Estimated by a model fitted to DFT

{"compound": "zinc-blende GaAs", "space_group": "F-43m", "system": "Se on As's site next to Sn on Ga's site", "method": "ML-estimated HSE06", "remark": "shallow levels aren't counted", "transition level above valence band (+2/0) [eV]": 1.03}
{"compound": "θ-Al2O3", "space_group": "C2/m", "system": "C on O's site next to Mo on Al's site", "method": "surrogate HSE06", "binding energy (positive if they attract) (Fermi level at the valence band's top) [eV]": -3.82}
{"compound": "polar orthorhombic HfO2", "space_group": "#29", "system": "interstitial As (As_{i}) diffusion, 1+ charge state", "method": "ML-predicted HSE06", "migration barrier [eV]": 1.48}
{"compound": "zircon-type ZrSiO4", "space_group": "#141", "system": "interstitial Ga (Ga_{i}) diffusion, 3+ charge state", "method": "estimated HSE06", "migration barrier [eV]": 0.31}